ML-HSE predicts that Ge5C2N4 (space group P31m) has a volume of 12.3 Å³/atom.

ML-r²SCAN gives monoclinic Y9Fe (space group #11) a volume of 31.2 Å³/atom.

ML-r²SCAN predicts that orthorhombic Tm4Ni3Ga (space group #25) has a volume of 19.7 Å³/atom.

ML-GGA-PBEsol gives monoclinic Ti4SbC4N (space group #8) a volume of 11.2 Å³/atom.

ML-r²SCAN predicts that hexagonal InHf2O4 (space group #187) has a volume of 15.3 Å³/atom.

ML-r²SCAN gives SrPdZn2Si (space group Imm2) a volume of 19.3 Å³/atom.

ML-GGA-PBEsol predicts that orthorhombic MgFeAs2 (space group #62) has a volume of 16.1 Å³/atom.

ML-r²SCAN+rVV10 gives orthorhombic Sc4MgIn3 (space group #51) a volume of 22.2 Å³/atom.